Estimates from a network trained on simulations for materials that may not exist (not simulated directly).

Q: What does an ML model of a dielectric-dependent hybrid+SOC give for SrHfxTi1−xO3 (x = 0.5)/SrTiO3, (001) orientation, at the in-plane lattice constant of La0.5Y0.5ScO3 (remark: this method failed a lab check)?
A: The valence band step from the second layer to the first layer is -0.53 eV.

Task: estimate the ML model of a dielectric-dependent hybrid+SOC result for Ba0.5Pb0.5Hf0.5Ti0.5O3/SrZr0.5Hf0.5O3 on BiAlO3(001) (remark: this method failed a lab check).
Answer: valence band step from the second layer to the first layer 1.18 eV

Task: estimate the ML model of a dielectric-dependent hybrid+SOC result for LaScO3/PbTiO3, (001) orientation, at the in-plane lattice constant of PbZrO3 (remark: this method failed a lab check).
Answer: valence band step from the second layer to the first layer -1.03 eV

Task: estimate the ML model of a dielectric-dependent hybrid+SOC result for BiAlO3/BaxSr1−xTiO3 (x = 0.5), (001) orientation, at the in-plane lattice constant of CaZr0.5Ge0.5O3 (remark: this method failed a lab check).
Answer: valence band step from the second layer to the first layer 0.42 eV